| compound | symmetry | system | theory | remark | ΔE_f(q = -1) with the Fermi energy at the VBM [eV] |
|---|---|---|---|---|---|
| SnCd2SiP4 | I-4 | vacant phosphorus site, in the growth limit that most favours this defect | ML-r2SCAN with HSE06 band edges | further charges may be stable | 2.98 |
| SrY2W6O21 | Pm | Mg on Y's site, in the growth that favours it most | ML-r2SCAN with HSE06 band edges | further charges may be stable | 1.72 |
| HfSnS3 | Pnma | V on Hf's site, in the growth that favours it most | ML-r2SCAN+rVV10 with HSE06 band edges | further charges may be stable | 1.23 |
| Ag5Al5Se4S6 | P1 | sulfur antisite on the aluminum site, in the growth limit that most favours this defect | ML-r2SCAN with HSE06 band edges | further charges may be stable | 3.68 |
| Rb2AgSb | Cmcm | Sc on Sb's site, in the growth that favours it most | ML-r2SCAN+rVV10 with HSE06 band edges | further charges may be stable | 4.17 |
| CuBSeS | Cc | nickel-for-copper substitution, in the growth limit that most favours this defect | ML-r2SCAN with HSE06 band edges | further charges may be stable | 2.62 |
| Hf2N2S | P-3m1 | native nitrogen interstitial, in the growth limit that most favours this defect | ML-r2SCAN with HSE06 band edges | further charges may be stable | 4.87 |
| Ag4P2S7 | C2/c | nitrogen-for-sulfur substitution, in the growth limit that most favours this defect | ML-r2SCAN with HSE06 band edges | further charges may be stable | 2.40 |
| YGeO3 | P-31m | Cl on O's site, in the growth that favours it most | ML-r2SCAN with HSE06 band edges | further charges may be stable | 5.18 |
| PrBa2SbO6 | R-3 | antimony antisite on the praseodymium site, in the growth limit that most favours this defect | ML-r2SCAN with HSE06 band edges | further charges may be stable | 5.50 |
| YScSe3 | C2/m | Mg on Sc's site, in the growth that favours it most | ML-r2SCAN+rVV10 with HSE06 band edges | further charges may be stable | 0.99 |
| GaCuSr2O3S | P4/nmm | lithium-for-strontium substitution, in the growth limit that most favours this defect | ML-r2SCAN with HSE06 band edges | further charges may be stable | 1.76 |
| TeSb | Pbca | cadmium-for-antimony substitution, in the growth limit that most favours this defect | ML-r2SCAN with HSE06 band edges | further charges may be stable | 0.66 |
| BiV3Al6Zr2O22 | C2/c | zinc-for-zirconium substitution, in the growth limit that most favours this defect | ML-r2SCAN with HSE06 band edges | further charges may be stable | 4.37 |
| LaSb3Te6 | Cm | tellurium antisite on the lanthanum site, in the growth limit that most favours this defect | ML-r2SCAN+rVV10 with HSE06 band edges | further charges may be stable | 1.36 |
| Ba20PoSe3S16 | C2/m | manganese-for-barium substitution, in the growth limit that most favours this defect | ML-r2SCAN with HSE06 band edges | further charges may be stable | 3.56 |